Estimates for ideal, clean interfaces

P4/mmm NbRu(101) on Ccce AuSn4(110); ML-estimated r2SCAN+rVV10; work of separation per unit area 2.7 J/m²
Ba(110) in contact with monazite-type LaPO4(001); ML-estimated r2SCAN+rVV10 (remark: this method failed a lab check: a work of adhesion's change between two substrates); interface separation energy 0.8 J/m²
Fm-3m Au(100) grown on P-3m1 Nd2O2Se(0001); ML-estimated r2SCAN+rVV10 (remark: this method failed a lab check: work of separation); work of separation per unit area 1 J/m²
Immm Ti3B4(001) grown on R-3c IrF3(01-12); ML-estimated r2SCAN+rVV10 (remark: this method failed a lab check: work of separation); work of separation per unit area 3.4 J/m²
P6/mmm YSi2(11-20) grown on Pnma Sr2Sn(100); ML-estimated r2SCAN+rVV10 (remark: this method failed a lab check: work of separation); work of separation per unit area 0.9 J/m²
P6/mmm LaZn5(11-21) grown on Pnma Ca2Ge(100); ML-estimated r2SCAN+rVV10 (remark: this method failed a lab check: work of separation); work of separation per unit area 1.5 J/m²
Na(110) in contact with anti-anatase-type Mo2N(001); ML-estimated r2SCAN+rVV10 (remark: this method has passed no lab check, and failed one on pairs that react); interface separation energy 1.2 J/m²
Pnma Cr3C(011) grown on P2_1 HfZrO4(001) [ferroelectric hafnia (100)]; ML-estimated r2SCAN+rVV10 (remark: this method failed a lab check: work of separation); work of separation per unit area 2.8 J/m²
P2_1/c NdPO4(010) grown on R-3 TiNb3O6(10-11); ML-estimated r2SCAN+rVV10; work of separation per unit area 1.3 J/m²
Ag(001) in contact with Ca-terminated orthorhombic perovskite-type CaSnO3(010); ML-estimated r2SCAN+rVV10 (remark: this method failed a lab check: a work of adhesion's change between two substrates); interface separation energy 0.8 J/m²
R32 Ni3Se2(01-12) grown on I-4 Zr3Te(101); ML-estimated r2SCAN+rVV10; work of separation per unit area 3 J/m²
Fm-3m Co2MnGa(110) on Fm-3m Rb2O(110); ML-estimated r2SCAN+rVV10 (remark: this method failed a lab check: work of separation); work of separation per unit area 1.4 J/m²
P6_3/mmc Ti(0001) grown on P6_3/mmc Zr2InN(0001); ML-estimated r2SCAN+rVV10; work of separation per unit area 4.1 J/m²
Pnma Cr3C(001) grown on P6_3/mmc Lu(10-10); ML-estimated r2SCAN+rVV10; work of separation per unit area 4 J/m²
Ru(0001) in contact with rhombohedral oxyfluoride-type YOF(0001); ML-estimated r2SCAN+rVV10 (remark: this method failed a lab check: a work of adhesion's change between two substrates); interface separation energy 0.6 J/m²
P4/mmm TiAl(101) grown on Im-3m Nb(110); ML-estimated r2SCAN+rVV10; work of separation per unit area 3.9 J/m²
P-3m1 CaCd2P2(0001) grown on I4_1/amd ThCl4(100); ML-estimated r2SCAN+rVV10; work of separation per unit area 0.2 J/m²
Pm-3m SrHg(111) grown on P6/mmm NbB2(0001); ML-estimated r2SCAN+rVV10; work of separation per unit area 2.6 J/m²
P4/mmm TiAl(101) grown on Fm-3m SrTe(100); ML-estimated r2SCAN+rVV10 (remark: this method failed a lab check: work of separation); work of separation per unit area 1.1 J/m²
Pnma CaSc2O4(001) grown on R-3m YOF(0001); ML-estimated r2SCAN+rVV10; work of separation per unit area 1 J/m²
Cmcm HfSi2(010) grown on Fm-3m Rb2TeCl6(111); ML-estimated r2SCAN+rVV10 (remark: this method failed a lab check: work of separation); work of separation per unit area 1.7 J/m²
CoAl(110) in contact with In2O3(110) (bixbyite type); ML-estimated r2SCAN+rVV10 (remark: this method failed a lab check: a work of adhesion's change between two substrates); interface separation energy 2.1 J/m²
Pm-3n V3Si(110) grown on Cc Ga2Se3(010); ML-estimated r2SCAN+rVV10 (remark: this method failed a lab check: work of separation); work of separation per unit area 3.3 J/m²
Pm-3m ErMg(100) grown on I4_1/amd YSi2(001); ML-estimated r2SCAN+rVV10; work of separation per unit area 3 J/m²
Ir(001) in contact with rock salt-type NbC(110); ML-estimated r2SCAN+rVV10 (remark: this method has passed no lab check, and failed one on pairs that react); interface separation energy 5.4 J/m²
R-3c Ni3C(10-14) on Pm-3m TiIr3(110); ML-estimated r2SCAN+rVV10; work of separation per unit area 5 J/m²
Fd-3m Fe3O4(100) grown on Pm-3m ScAl3(110); ML-estimated r2SCAN+rVV10; work of separation per unit area 2.5 J/m²
Pm-3m NbRh3(100) grown on I4/mmm PbF4(001); ML-estimated r2SCAN+rVV10 (remark: this method failed a lab check: work of separation); work of separation per unit area 3.6 J/m²
P6/mmm AlB2(0001) grown on P6_3/mmc Co(10-10); ML-estimated r2SCAN+rVV10; work of separation per unit area 4.5 J/m²
R-3 BaSnF6(10-10) grown on Pca2_1 ZrO2(100); ML-estimated r2SCAN+rVV10; work of separation per unit area 1.2 J/m²
Pm-3m HfRu(111) grown on Fd-3m LaRu2(111); ML-estimated r2SCAN+rVV10; work of separation per unit area 3.7 J/m²
Pm-3n Nb3Pt(110) on R-3c NdAlO3(10-14); ML-estimated r2SCAN+rVV10 (remark: this method failed a lab check: work of separation); work of separation per unit area 2.5 J/m²